Estimates, from a fitted model

# ML-estimated thermal conductivity [W/(m K)]; ML-estimated bulk modulus [GPa]; ML-estimated volume per atom [Å^3]; ML-estimated formation enthalpy [eV per atom]
Ho1.99Ni0.01O3 (Ia-3, No. 206): 8.8 152 14.80 -3.91
Ag2CdSe2: 0.444 57 22.3 -0.35
Ca0.4F2Sr0.6: 3.95 72 15.11 -4.23
GaSbSe2S: 1.07 27.0 26.2 -0.52
Li0.79Ag0.21Se2In: 2.18 36.7 25.4 -0.85
Ni3ZrLa: 11.3 104 17.04 -0.44
B2VC: 58 252 7.94 -0.50
Sc0.03Al1.97BeO4: 25.8 240 8.19 -3.44
PdV2S6: 12.6 47.0 17.66 -0.75
MgNi9.5Co0.5Bi3: 12.1 137 14.03 -0.06
Ni25Sr6Se27: 4.69 66 18.73 -0.69
AlEuCl5: 0.91 19.7 27.7 -2.26
AlBa3Sb3: 0.84 30.4 38.1 -1.05
Co3Hf3Sb4: 4.66 131 18.40 -0.62
K3Lu2Br9: 0.78 15.8 33.6 -2.11
VBiS: 2.31 62 20.7 -0.62
Fe0.92CoNi0.08: 118 187 11.62 -0.12
Cu3NbS3.51Se0.49: 2.84 44.8 20.4 -0.70
Te0.08Os0.92O2: 25.3 261 11.05 -1.03
IrNiY: 11.9 159 16.64 -0.60
LiCeSe2: 1.77 47.6 24.6 -1.98
VO1.97S0.03: 2.89 188 10.24 -2.48
La2Fe: 2.48 33.3 28.8 0.02
KCr3S5: 2.44 68 18.76 -1.05